ML-r2SCAN+rVV10 predicts that single-layer Bi₂Se₃ on an Ag (111) electrode has an unrelaxed W_sep of 0.78 J/m².
ML-r2SCAN+rVV10 predicts that single-layer WSi₂N₄ on an Ag (100) electrode has an unrelaxed W_sep of 0.43 J/m².
ML-r2SCAN+rVV10 predicts that single-layer ZrSe₂ on a Bi (011̄2) electrode has an unrelaxed W_sep of 0.37 J/m².
ML-r2SCAN+rVV10 gives single-layer WSe₂ on a Fe (110) electrode an unrelaxed W_sep of 1.19 J/m².
ML-r2SCAN+rVV10 predicts that monolayer PbI2 on Ir(111) has an unrelaxed W_sep of 0.45 J/m².
ML-r2SCAN+rVV10 predicts that single-layer MoSSe (Se side down) on a NbS₂ electrode has an unrelaxed W_sep of 0.36 J/m².
ML-r2SCAN+rVV10 gives single-layer GeSe on a Td-MoTe₂ electrode an unrelaxed W_sep of 0.34 J/m².
ML-r2SCAN+rVV10 gives single-layer HfS₂ on a MoSi₂ (110) electrode an unrelaxed W_sep of 0.76 J/m².
ML-r2SCAN+rVV10 predicts that single-layer h-BN on a 1T-TaS₂ electrode has an unrelaxed W_sep of 0.28 J/m².
ML-r2SCAN+rVV10 predicts that single-layer GaS on a Fe (110) electrode has an unrelaxed W_sep of 1.14 J/m².
ML-r2SCAN+rVV10 gives monolayer MoSe2 on Td-WTe2 an unrelaxed W_sep of 0.27 J/m².
ML-r2SCAN+rVV10 gives monolayer PdS2 on HfSiS an unrelaxed W_sep of 0.29 J/m².
ML-r2SCAN+rVV10 gives single-layer MoSe₂ on a Cu₃Au (111) electrode an unrelaxed W_sep of 0.79 J/m².
ML-r2SCAN+rVV10 gives single-layer WSi₂N₄ on a Re (101̄0) electrode an unrelaxed W_sep of 0.52 J/m².
ML-r2SCAN+rVV10 gives single-layer arsenene on a Pd (111) electrode an unrelaxed W_sep of 2.00 J/m².
ML-r2SCAN+rVV10 gives single-layer α-In₂Se₃ (octahedral In down) on a Sn (101) electrode an unrelaxed W_sep of 0.48 J/m².
ML-r2SCAN+rVV10 gives single-layer TiS₃ on a Pb (100) electrode an unrelaxed W_sep of 0.43 J/m².
ML-r2SCAN+rVV10 predicts that single-layer InSe on a Re (0001) electrode has an unrelaxed W_sep of 2.33 J/m².
ML-r2SCAN+rVV10 gives single-layer PbI₂ on a Pt (111) electrode an unrelaxed W_sep of 0.57 J/m².
ML-r2SCAN+rVV10 gives single-layer PbI₂ on a Co (0001) electrode an unrelaxed W_sep of 0.59 J/m².
ML-r2SCAN+rVV10 predicts that single-layer SnSe on an Au (100) electrode has an unrelaxed W_sep of 1.02 J/m².
ML-r2SCAN+rVV10 gives monolayer SnSe2 on Ga(010) an unrelaxed W_sep of 4.60 J/m².
ML-r2SCAN+rVV10 predicts that single-layer SnS on a Pd (100) electrode has an unrelaxed W_sep of 2.48 J/m².
ML-r2SCAN+rVV10 gives monolayer PtTe2 on In(101) an unrelaxed W_sep of 0.57 J/m².
ML-r2SCAN+rVV10 predicts that single-layer MoSSe (Se side down) on a HfTe₂ electrode has an unrelaxed W_sep of 0.26 J/m².
ML-r2SCAN+rVV10 predicts that single-layer ZrS₃ on an Ag (100) electrode has an unrelaxed W_sep of 0.77 J/m².
ML-r2SCAN+rVV10 predicts that monolayer SnS2 on Cu(111) has an unrelaxed W_sep of 1.96 J/m².
ML-r2SCAN+rVV10 predicts that single-layer SnSe on a 1T-TaSe₂ electrode has an unrelaxed W_sep of 0.39 J/m².
ML-r2SCAN+rVV10 predicts that single-layer MoTe₂ on a NiSi₂ (110) electrode has an unrelaxed W_sep of 0.40 J/m².
ML-r2SCAN+rVV10 predicts that single-layer MoSe₂ on a Cr (110) electrode has an unrelaxed W_sep of 1.64 J/m².
ML-r2SCAN+rVV10 predicts that monolayer PtTe2 on NiTe2 has an unrelaxed W_sep of 0.40 J/m².
ML-r2SCAN+rVV10 gives single-layer BiOCl on a TaC (100) electrode an unrelaxed W_sep of 0.48 J/m².